Calculated results with some random noise added

- wurtzite GaN, P on N's site next to Si on Ga's site: approximate HSE06 E_B (neutral) 0.13 eV
- theta-Al2O3, Ga replacing an Al atom paired with a V_Al vacancy: approximate HSE06 binding energy with pair and constituents neutral -0.33 eV
- silicon, selenium on the silicon site paired with selenium replacing a silicon atom: approximate HSE06 binding energy of the complex formed via Se_Si(0) + Se_Si(0) → Se_Si–Se_Si(0) 1.76 eV
- monoclinic ZrO2, N replacing an O atom beside substitutional C on the O sublattice: approximate HSE06 (remark: a level of C_O–N_O may be missing) pair binding energy (C_O(+2) + N_O(-1) → C_O–N_O(+1)) 2.62 eV